Estimates, from a fitted model

For each compound: ML-estimated elastic constant C11 [GPa]; ML-estimated Debye temperature θ_D [kelvin]; ML-estimated formation enthalpy [eV/at.]; ML-estimated volume per atom [Å³]
Cd3NdNaCs3F13 = 84 253 -3.02 17.5
Pd0.94Rh0.06 = 244 279 0.01 14.8
Mo3KBr7O9 = 40.7 174 -1.32 22
HfO0.54Se1.46 = 152 227 -2.07 21
Zn0.74Fe0.18Ni0.012Mg0.068Ga1.99O4 = 254 543 -2.15 10.6
YSiAu0.96Nb0.04 = 202 298 -0.83 20
Mg3Er3P5 = 131 356 -1.27 22
germanium carbide = 399 741 0.12 11.9
Tb0.75Pr0.25 = 62 158 -0.06 32
V0.92Cr0.08C0.87 = 525 835 -0.51 9.5
Cu0.94Au0.06 = 179 325 -0.01 12.1
Ir2CuZrS6 = 156 285 -0.84 18.0
V3Sb6.06W0.94 = 169 261 -0.15 20
cobalt indate = 227 421 -1.75 12.4
Ho0.05Dy0.95 = 72 180 -0.06 31
Ni2YCS2 = 207 385 -0.84 14.5
C0.99B0.01 = 1035 2090 -0.02 5.8
tetragonal InP0.94F0.06S4 [I-4, no. 82] = 39.1 225 -0.52 24
MgSbH5 = 32.5 271 0.06 13.7
Ni3Ga2O6 = 288 542 -1.73 9.9
SrPb2Rh4 = 152 206 -0.26 19.5
VAsO4 [P3121] = 122 402 -1.93 12.4
Sb0.6Fe0.4 = 132 283 -0.08 19.5
Ga1.75Al0.25O3 = 271 580 -2.40 10.4
VMnTi = 206 407 -0.16 14.2
Ti0.4Ni1.6 = 279 431 -0.34 11.6
Tl3Te3As = 27.4 98.0 -0.22 33
Fe6SiO11 = 258 560 -1.92 10.7
Sn3La4O12 = 258 448 -3.01 13.9
SmZnCu4 = 151 303 -0.23 15.3
Ru0.7Co0.3 = 436 494 0.07 12.9
Zr0.84Ta0.16 [P63/mmc] = 144 236 -0.03 22